Machine-learning estimates, not calculations

{"formula": "Cs(111) (Im3̄m)/SrZn₂As₂(0001) (P3̄m1) interface", "xc": "ML-estimated r2SCAN+rVV10", "remark": "this method failed a lab check: work of separation", "work of separation [J/m²]": 0.53}
{"formula": "ScAl₃(110) (Pm3̄m)/ZrRh₃(100) (Pm3̄m) interface", "xc": "ML-estimated r2SCAN+rVV10", "work of separation [J/m²]": 4.74}